Estimated by a model fitted to DFT

[ML-r²SCAN+rVV10] P63/mmc Zr(0001) on R-3m Sr3V2O8(0001) (remark: this method failed a lab check: work of separation): ideal work of separation (W_sep) = 1.71 J/m2
[ML-r²SCAN+rVV10] TiSi2(001) [Fddd] on a SrSn2As2(0001) [R-3m] substrate: ideal work of separation (W_sep) = 1.11 J/m2
[ML-r²SCAN+rVV10] WTe2(001) [Pmn2_1] on a Tc(0001) [P6_3/mmc] substrate: ideal work of separation (W_sep) = 1.68 J/m2
[ML-r²SCAN+rVV10] Fm-3m CaO(100) on Pbam Pb3O4(100): ideal work of separation (W_sep) = 0.82 J/m2
[ML-r²SCAN+rVV10] ZrCoBi(110) [F-43m] on a GeS(100) [Pnma] substrate: ideal work of separation (W_sep) = 1.18 J/m2
[ML-r²SCAN+rVV10] Fm-3m Al(110) on P4/nmm LaCuOSe(101) (remark: this method failed a lab check: work of separation): ideal work of separation (W_sep) = 1.3 J/m2
[ML-r²SCAN+rVV10] LaTe(100) [Fm-3m] on a LaCd(100) [Pm-3m] substrate: ideal work of separation (W_sep) = 1.18 J/m2
[ML-r²SCAN+rVV10] In(101) on CaO(110) (rock salt structure) (remark: this method failed a lab check: a work of adhesion's change between two substrates): separation work = 1.21 J/m2
[ML-r²SCAN+rVV10] Fm-3m Fe3Si(111) on Fm-3m Ir(111): ideal work of separation (W_sep) = 4.83 J/m2
[ML-r²SCAN+rVV10] P-3m1 Sb2Te(0001) on P63mc CdSe(0001)A (remark: this method failed a lab check: work of separation): ideal work of separation (W_sep) = 0.32 J/m2
[ML-r²SCAN+rVV10] NiAs(10-11) [P6_3/mmc] on a MoP(10-10) [P-6m2] substrate: ideal work of separation (W_sep) = 2.32 J/m2
[ML-r²SCAN+rVV10] PdCoO2(01-12) [R-3m] on a Ti3AlC(100) [Pm-3m] substrate: ideal work of separation (W_sep) = 3.46 J/m2